ML-HSE predicts that Y on Hf's site in Ca6HfO8 (space group Fm-3m) (remark: further charges may be stable) has a transition level above valence band (0/-1) of 0.86 eV.

ML-r2SCAN with HSE06 band edges gives nitrogen on the sulfur site in silver scandium sulfide (AgScS2) (space group P3m1, #156) (remark: further charges may be stable) a transition level above valence band (0/-1) of 0.09 eV.

ML-r2SCAN+rVV10 with HSE06 band edges gives Li on Zn's site in Cd2ZnSe3 (space group Cc) (remark: further charges may be stable) a transition level above valence band (0/-1) of 0.06 eV.

ML-r2SCAN with HSE06 band edges gives S on F's site in BaF2 (space group Fm-3m) (remark: further charges may be stable) a transition level above valence band (0/-1) of 4.75 eV.

ML-HSE predicts that aluminum on the germanium site in Ga4GeO8 (space group C2/m, #12) (remark: further charges may be stable) has a transition level above valence band (0/-1) of 0.95 eV.

ML-r2SCAN with HSE06 band edges gives palladium on the fluorine site in Sr2BN2F (space group Pnma, #62) (remark: further charges may be stable) a transition level above valence band (0/-1) of 1.56 eV.

ML-r2SCAN with HSE06 band edges predicts that oxygen on the strontium site in CsCl-type SrO (remark: further charges may be stable) has a transition level above valence band (0/-1) of 1.38 eV.

ML-r2SCAN with HSE06 band edges predicts that tin on the tellurium site in thorium hafnium telluride (Th2HfTe6) (space group R-3, #148) (remark: further charges may be stable) has a transition level above valence band (0/-1) of 0.76 eV.

ML-HSE gives S on F's site in KNiF3 (space group Pm-3m) (remark: further charges may be stable) a transition level above valence band (0/-1) of 3.70 eV.

ML-HSE gives fluorine on the oxygen site in SiO2 (space group C2/c, #15) (remark: further charges may be stable) a transition level above valence band (0/-1) of 5.43 eV.

ML-r2SCAN+rVV10 with HSE06 band edges gives fluorine on the sulfur site in tungsten sulfide (WS2) (space group P63/mmc, #194) (remark: further charges may be stable) a transition level above valence band (0/-1) of 1.41 eV.

ML-DD-RSH-CAM predicts that strontium on the silver site in Ag2In2OS3 (space group C2, #5) (remark: further charges may be stable) has a transition level above valence band (0/-1) of 1.97 eV.

ML-HSE predicts that gallium on the boron site in B2O3 (space group P-3m1, #164) (remark: further charges may be stable) has a transition level above valence band (0/-1) of 6.43 eV.

ML-HSE predicts that iron on the silicon site in Ba2HfSi3S10 (space group Cmmm, #65) (remark: further charges may be stable) has a transition level above valence band (0/-1) of 0.69 eV.

ML-r2SCAN with HSE06 band edges predicts that arsenic on the sulfur site in AgGaSiS4 (space group I-4, #82) (remark: further charges may be stable) has a transition level above valence band (0/-1) of 1.74 eV.

ML-HSE predicts that interstitial chromium in chromium fluoride (CrF3) (space group R-3c, #167) (remark: further charges may be stable) has a transition level above valence band (0/-1) of 5.03 eV.